CaHfS3 (Pnma), Ca and Hf on each other's sites, charge: 0 by ML-r2SCAN => formation energy of a pair of neighbouring anti-site defects 1.8 eV
GdMnFe6Ge7W (Pmmm), Fe and W on each other's sites, charge: 0 by ML-r2SCAN => formation energy of a pair of neighbouring anti-site defects 0.5 eV
YInO3 (Pnma), In and Y on each other's sites, charge: 0 by ML-r2SCAN => formation energy of a pair of neighbouring anti-site defects 1.2 eV
Ba4La2Mg6O13 (Fmmm), Ba and La on each other's sites, charge: 0 by ML-r2SCAN => formation energy of a pair of neighbouring anti-site defects 0.9 eV
SmS3 (Cmcm), Sm and S on each other's sites, charge: 0 by ML-r2SCAN+rVV10 => formation energy of a pair of neighbouring anti-site defects 4.0 eV
Sn2GeF6 (P-1), F and Sn on each other's sites, charge: 0 by ML-r2SCAN => formation energy of a pair of neighbouring anti-site defects 2.3 eV
Sr3Y10Ga6Cu3Ni13 (P4/mmm), Cu and Ni on each other's sites, charge: 0 by ML-r2SCAN => formation energy of a pair of neighbouring anti-site defects 0.0 eV
BaYCuS3 (Cmcm), Ba and Y on each other's sites, charge: 0 by ML-r2SCAN => formation energy of a pair of neighbouring anti-site defects 2.6 eV
Ho3O4I (Cmcm), Ho and I on each other's sites, charge: 0 by ML-r2SCAN+U => formation energy of a pair of neighbouring anti-site defects 7.9 eV
Mg2CdS3 (P212121), Cd and Mg on each other's sites, charge: 0 by ML-r2SCAN => formation energy of a pair of neighbouring anti-site defects 0.0 eV
Rb3NaBr4 (Cmmm), Br and Na on each other's sites, charge: 0 by ML-r2SCAN+rVV10 => formation energy of a pair of neighbouring anti-site defects 2.8 eV
ordered Mg0.25Cd0.75Se (I-42m), Mg and Cd on each other's sites, charge: 0 by ML-r2SCAN => formation energy of a pair of neighbouring anti-site defects 0.0 eV
A15 V3Al, Al and V on each other's sites, charge: 0 by ML-r2SCAN => formation energy of a pair of neighbouring anti-site defects 0.4 eV
Y2Ta3AsO13 (P63mc), Ta and As on each other's sites, charge: 0 by ML-r2SCAN => formation energy of a pair of neighbouring anti-site defects 0.2 eV
Ba6InRh(BO3)6 (R-3), Ba and In on each other's sites, charge: 0 by ML-r2SCAN => formation energy of a pair of neighbouring anti-site defects 2.0 eV
Zr5Si3 (P63/mcm), Zr and Si on each other's sites, charge: 0 by ML-r2SCAN => formation energy of a pair of neighbouring anti-site defects 4.7 eV
ErFeO3 (Pnma), Fe and Er on each other's sites, charge: 0 by ML-r2SCAN+U => formation energy of a pair of neighbouring anti-site defects 2.5 eV
chalcopyrite GaSb0.5As0.5, As and Sb on each other's sites, charge: 0 by ML-r2SCAN+rVV10 => formation energy of a pair of neighbouring anti-site defects 0.0 eV
Mo5Mg22 (Fdd2), Mg and Mo on each other's sites, charge: 0 by ML-r2SCAN => formation energy of a pair of neighbouring anti-site defects 0.8 eV
GdZn4Si2 (Pnnm), Zn and Si on each other's sites, charge: 0 by ML-r2SCAN => formation energy of a pair of neighbouring anti-site defects 0.7 eV
CaTiO3 (Pnma), Ca and Ti on each other's sites, charge: 0 by ML-r2SCAN => formation energy of a pair of neighbouring anti-site defects 3.4 eV
Ta3Be2GaC (F-43m), Ga and Be on each other's sites, charge: 0 by ML-r2SCAN => formation energy of a pair of neighbouring anti-site defects 1.1 eV
W3Se2S4 (P-3m1), W and Se on each other's sites, charge: 0 by ML-r2SCAN+rVV10 => formation energy of a pair of neighbouring anti-site defects 8.8 eV
CoNi5Ga6 (Immm), Ga and Ni on each other's sites, charge: 0 by ML-r2SCAN => formation energy of a pair of neighbouring anti-site defects 1.0 eV